Learned estimates of DFT results for known or invented materials

We ran ML-HSE06 on Cu2Sr3O4Br2 (space group C2) and found that its predicted electronic band gap is 2.8 eV.
When RhNaP2O7 (space group P-3) is calculated with ML-HSE06, the predicted electronic band gap is 3.9 eV.
When LuPbKCl6 (space group P-31c) is calculated with ML-HSE06, the predicted electronic band gap is 5.6 eV.
When Sn2Th3GeO12 (space group P21/c) is calculated with ML-HSE06, the predicted electronic band gap is 4.9 eV.